Estimates for ideal, clean interfaces

R-3m Bi2GeTe4(0001) on Fm-3m NaF(100); ML-estimated r2SCAN+rVV10; work of separation 0.2 J/m²
Amm2 KNbO3(100) on F-43m VFeSb(100); ML-estimated r2SCAN+rVV10; work of separation 1.2 J/m²
Ni3N(11-21) (P6322)/CaMgC2O6(21-34) (R-3); ML-estimated r2SCAN+rVV10 (remark: this method failed a lab check: work of separation); work of separation 0.9 J/m²
HgIn(10-14) (R-3m)/Nb2B3(111) (Cmcm); ML-estimated r2SCAN+rVV10; work of separation 2 J/m²